Machine-learning estimates, not calculations

ML-HSE06 predicts that a complex of Ga in place of one Zn atom and a Mn_i interstitial in zinc-blende ZnTe has an energy gain upon Ga_Zn(-1) + Mn_i(0) → Ga_Zn–Mn_i(-1) of 0.49 eV.

ML-predicted HSE06 gives Al at a Si site paired with a Sc atom occupying a Si site in 3C-SiC (F-43m) (remark: shallow levels aren't counted) a depth of the -1/-2 level below the CBM of 1.13 eV.

surrogate HSE06 predicts that iron at a gallium site next to tin at a gallium site in zinc-blende GaAs has a binding energy of the 0 complex of 0.32 eV.

estimated HSE06 predicts that an extra, interstitial Ni atom beside an extra, interstitial Mn atom in germanium has a neutral-state association energy of 0.34 eV.